# A fitted model's guesses for known or invented materials

| Formula | Theory | Remark | εs |
|---|---|---|---|
| amorphous In47Sn25Al18Zr10 oxide | ML-r2SCAN | a learned potential made the glass | 15.2 |
| amorphous Zr48Hf32Ga20 oxide | ML-r2SCAN | a learned potential made the glass | 19.9 |
| glassy Zr–As–Se (4 at.% Zr, 24 at.% As and 72 at.% Se) | ML-r2SCAN | a learned potential made the glass | 10.8 |
| amorphous Si77K15Al8 oxide | ML-r2SCAN | a learned potential made the glass | 4.88 |